Estimates, from a fitted model

Table. ML-estimated Young's modulus [GPa].
Ho2Sc3Ga6Rh15, 200
InH3S3, 21
HfSn2Fe, 140
Ti0.87Nb0.13C, 470
Zr4Al4BC5, 300
B4N, 490
Ti3Si0.08Ge0.92C2, 320
La2SrAl2O7 (I4/mmm), 240
DyY4P12, 120
Ta0.8V0.2C, 505
Ti0.7CW0.3, 519
EuB5ClO11, 90
AlInAg2Se4, 43
Ca0.65Ta0.11V0.24N0.5C0.5, 140
Nb0.5Mn2.5, 200
Ti7Nb3Mo3O7, 270
AlTaBe3NiFe2, 260
AgF6O4As3, 28
TbNO4, 90
vanadium digermanide, 250
Ti3Al0.85Mn0.25C1.8, 290
Hf3Zr4SiMo3C9, 390
V6PdC3O23, 66
Zr3RhC, 190